A fitted model's guesses for materials that may not exist.

crystal, symmetry, system, functional, remark, result
EuMg₂, Imma, -, ML-DFT-r2SCAN, -, speed of sound (longitudinal) 3.61 km s⁻¹
Lu₂Ca, P6₃/mmc, -, ML-DFT-r2SCAN, -, position of the lowest plasmon resonance 10.7 eV
ZrNi₂P₂, I4/mmm, -, ML-DFT-r2SCAN, -, C_abs/V of a small sphere in water (700–1350 nm) 5.12 μm²/μm³
Pd₂Ta₂O₇, C2/m, -, ML-DFT-r2SCAN, -, mass per unit volume 7.25 g cm⁻³
Ca₃MgCd, P2₁/m, -, ML-DFT-r2SCAN, -, interband imaginary permittivity ε″ at 1.25 eV 17.2
Rb₃KCe₂Se₆, C2/m, -, ML-r2SCAN+rVV10, -, separation between the lowest conduction band and the next one of the same spin 0.00 eV
Ni₃ZnAl₄, P4/mmm, -, ML-DFT-r2SCAN, -, Debye temperature (Θ_D) 493 K
Cu₃SrO₄, Fmmm, -, ML-r2SCAN+U, -, separation between the lowest conduction band and the next one of the same spin 0.08 eV
RbHgBr₃, C2/c, -, ML-r2SCAN+rVV10, -, Debye temperature θ_D from the average phonon frequency 147 K
Bi₂(SeO₃)₃, P2₁/c, "nitrogen dopant on an oxygen site, Δμ at the growth limit of lowest defect ΔH_f", ML-r2SCAN with HSE06 band edges, further charges may be stable, formation energy at the VBM for charge state +1 3.10 eV
ScCO3, Pnma, -, ML-DFT-r2SCAN, -, estimated volume deformation potential of the band gap a_V -2.19 eV
PuPd₅Al₂, I4/mmm, -, ML-DFT-r2SCAN, -, position of the lowest plasmon resonance 13.7 eV